Neither calculated nor measured, every value below is a machine-learned model's estimate of what the named method would find. Some random noise has been added.

Note on one Te atom in place of a host Si atom where NbIr meets Si(001) (remark: an idealized interface): segregation energy per dopant atom with ML-r2SCAN is -1.63 eV.
When the Cl_O substitutional defect paired with the B_i defect at nearest-neighbour distance in hexagonal La2O3 (remark: all defects neutral) is treated with ML-HSE06, the binding energy is 1.3 eV.
ML-r2SCAN predicts the interfacial work of separation (both surfaces relaxed, impurity retained by the one that binds it more strongly) for an interface holding Cl at a coverage of 0.88 ML between Ga(010) and molybdenum disilicide-type WSi2(101) (remark: not checked against measurements) to be 0.16 J/m2.
Next is Be(0001) on NiSi2(110) (fluorite structure) with B at 9.8 atoms per nm² where the two meet (remark: not checked against measurements), where ML-r2SCAN puts the work of adhesion (energy per area to part the interface into relaxed surfaces, leaving the impurity where the energy is lower) at 1.7 J/m².
Here the work of separation (relaxed, with the impurity staying on whichever surface gives the lower energy) for Ru(0001) on litharge-type PbO(001) with 4.2 atoms/nm² of H trapped beneath the film (remark: this method failed a lab check: a work of adhesion's change between two substrates) is given by ML-r2SCAN+rVV10 as 0.86 J/m².
In this work, the relaxed work of separation (impurity left on the energetically preferred surface) for the Al(111)/C49-type HfSi2(111) interface with 13.2 atoms/nm² of Zr (remark: not checked against measurements) at the ML-r2SCAN level is about 3.0 J/m².
The ML-r2SCAN functional places the relaxed separation work for Ru(0001) in contact with TaB(111) (CrB structure) across an interface containing S at 2/3 monolayer coverage (remark: not checked against measurements) at 1.7 J/m2.
For a system consisting of a single O atom replacing P directly beside the Mn_In substitutional defect in zinc-blende InP, the ML-HSE06 neutral-pair binding energy (positive when the pair is more stable than its separate neutral parts) is about 0.0 eV.
Turning to the first-neighbour pair formed by one vanadium atom in place of a host Y atom and interstitial Cl in bixbyite Y2O3, the ML-HSE06 pairing energy (isolated neutral defects minus neutral pair, positive if bound) amounts to 5.1 eV.
Evaluating the segregation energy (energy change on moving the dopant from inside the semiconductor to its most stable interface site) for the Na interstitial at the plane of contact between amorphous HfSiO4 and Si(001) (remark: an idealized interface; a learned potential made the glass) with ML-r2SCAN gives -3.8 eV.
The table lists the ML-r2SCAN segregation energy (best interface site versus semiconductor bulk, negative values favour pile-up) for an extra Pd atom between lattice sites where CoSi (FeSi type) meets Ge(111) (remark: an idealized interface) as -1.5 eV.
Next is bulk 2H-WSe2 with one Sc atom in place of a host W atom sitting right next to one Ta atom in place of a host W atom (remark: all defects neutral), where ML-HSE06 puts the pairwise binding energy at 0.4 eV.
For the O_i defect at the YC2/Si(110) interface (remark: an idealized interface), the ML-r2SCAN segregation energy is -0.3 eV.
Method: ML-r2SCAN; property: segregation energy (energy change on moving the dopant from inside the semiconductor to its most stable interface site); structure: an interstitial S atom located at the Ge(001)/NiGa (CsCl type) boundary (remark: an idealized interface); value: about -2.3 eV.
Note on rutile-type SnO2(101) coated with Sn(100), with 6.4e14 Cr atoms per square centimetre at the boundary (remark: this method failed a lab check: a work of adhesion's change between two substrates): relaxed work of separation (cost per unit area of detaching the film, with the impurity on the more favourable face) with ML-r2SCAN+rVV10 is about 0.9 J/m2.
We report the ML-HSE06 binding energy (cost of moving the two defects far apart, all species neutral) for the Ni_i defect next to the Ta_i defect in bixbyite Sc2O3 as 0.90 eV.
Using ML-HSE06, we find that the binding energy for Ag occupying one C site adjacent to the Se-on-C substitution in C (remark: all defects neutral) is 2.6 eV.
The neutral binding energy (referenced to the two isolated neutral defects, positive if pairing is favoured) obtained with ML-HSE06 for a complex of one W atom in place of a host Ge atom and one Al atom in an interstitial position at nearest-neighbour separation in SiGe is about 2.2 eV.
